Crystal	Space group	Functional	Plasma frequency [eV]
tetragonal Mg₂Ni₆TiC	P4, tetragonal	ML-r²SCAN	2.33